Values estimated by a neural network.

formula, method, remark, Schottky barrier Φ_n [eV]
TbHg(110) contact to CaTiO3(010), ML-r²SCAN+rVV10 with HSE06 band edges, this method failed a lab check; 4f levels left out, 0.12